| Formula | Symmetry | Method | Remark | ω_max(Γ) [1/cm] |
|---|---|---|---|---|
| Ni2SnO5 | C2/m | ML-r2SCAN+U | without LO-TO splitting | 761 |
| YScSe₃ | Pnma | ML-r2SCAN+rVV10 | without LO-TO splitting | 280 |
| Tm₂As₃O₁₂ | P2/m | ML-r²SCAN | without LO-TO splitting | 1044 |
| C₆F₄Cl₂N₂NiS | P2/c | ML-r2SCAN+rVV10 | without LO-TO splitting | 1945 |